Estimated by a model fitted to DFT

| Formula | Functional | Remark | Result |
|---|---|---|---|
| Ga(001) grown on V₃S(110) | ML-r²SCAN+rVV10 | - | work per unit area to separate the interface into two free surfaces 2.3 J/m^2 |
| TaRu(111) grown on AlTi₄N₃(0001) | ML-r²SCAN+rVV10 | - | work per unit area to separate the interface into two free surfaces 5 J/m^2 |
| Cmcm HfTe5(010) on Fm-3m LaH2(111) | ML-r²SCAN+rVV10 | - | work per unit area to separate the interface into two free surfaces 1.4 J/m^2 |
| ZnTe(110) grown on BaZrO₃(110) | ML-r²SCAN+rVV10 | - | work per unit area to separate the interface into two free surfaces 1.1 J/m^2 |
| AgMg(110) on a MoSi₂(110) substrate | ML-r²SCAN+rVV10 | this method has passed no lab check, and failed one on pairs that react | reversible work per unit area to separate the interface into two free surfaces 2.2 J/m^2 |
| NbRu(111) grown on BeF₂(101̄0) | ML-r²SCAN+rVV10 | this method failed a lab check: work of separation | work per unit area to separate the interface into two free surfaces 1.1 J/m^2 |
| P63/mmc Tc(10-11) on Cmcm Al2TiO5(010) | ML-r²SCAN+rVV10 | this method failed a lab check: work of separation | work per unit area to separate the interface into two free surfaces 1.5 J/m^2 |
| Y₄C₅(110) grown on CaZnF₄(112) | ML-r²SCAN+rVV10 | this method failed a lab check: work of separation | work per unit area to separate the interface into two free surfaces 1.8 J/m^2 |
| MoGe₂(100) grown on BaMoO₄(101) | ML-r²SCAN+rVV10 | this method failed a lab check: work of separation | work per unit area to separate the interface into two free surfaces 0.4 J/m^2 |
| Pmmn Cu3Sn(100) on I-42d CuInSe2(101) | ML-r²SCAN+rVV10 | this method failed a lab check: work of separation | work per unit area to separate the interface into two free surfaces 0.9 J/m^2 |
| TiTc(100) grown on hexagonal Co(0001) | ML-r²SCAN+rVV10 | - | work per unit area to separate the interface into two free surfaces 4.4 J/m^2 |
| Hf(0001) on a C-ended W₂C(110) substrate | ML-r²SCAN+rVV10 | this method has passed no lab check, and failed one on pairs that react | reversible work per unit area to separate the interface into two free surfaces 4.8 J/m^2 |